Estimated by a model fitted to DFT

With estimated r²SCAN+rVV10, we obtain for rhombohedral KTbS2(0001)/orthorhombic Cs2S3(110) a work of separation per unit area of 0.5 J/m².

With estimated r²SCAN+rVV10, we obtain for cubic PtSn2(111)/rhombohedral SrZrN2(10-14) (remark: this method failed a lab check: work of separation) a work of separation per unit area of 0.9 J/m².

Calculations on hexagonal TaSi2(10-10)/cubic Co(111) with estimated r²SCAN+rVV10 yield a work of separation per unit area of 4.1 J/m².

Calculations on cubic Pd(100)/tetragonal Ta4N5(001) with estimated r²SCAN+rVV10 yield a work of separation per unit area of 3 J/m².